1. Sr2TaNb7O22 (P6322): ML-r2SCAN average LTC at 300 K excluding isotope scattering, from r2SCAN Boltzmann transport calculations 1.58 W/m·K
2. Ca3Sb2 (P-3m1), at 300 K: ML-r2SCAN isotope-pure lattice thermal conductivity (LTC) 1.92 W/m·K
3. Be2Pd3O8 (C2/m), temperature: 300 K: ML-r²SCAN+U isotope-pure lattice thermal conductivity (LTC) 40 W/m·K
4. Pb2HgBa2Se5 (P21), temperature: 300: ML-r2SCAN average LTC at 300 K excluding isotope scattering, from r2SCAN Boltzmann transport calculations 0.47 W/m·K
5. Al2SnO4F2 (Pnma): ML-r2SCAN average LTC at 300 K excluding isotope scattering, from r2SCAN Boltzmann transport calculations 9.1 W/m·K
6. CuCrZrSe4 (Imma), at 300 K: ML-r2SCAN isotope-pure lattice thermal conductivity (LTC) 4.3 W/m·K
7. Mg3Be3Te4SeS (P21/c), temperature: 300: ML-r2SCAN average LTC at 300 K excluding isotope scattering, from r2SCAN Boltzmann transport calculations 9.0 W/m·K
8. KAu3SnSi2Te6 (P312), temperature: 300: ML-r²SCAN+rVV10 average LTC at 300 K excluding isotope scattering, from r2SCAN Boltzmann transport calculations 0.323 W/m·K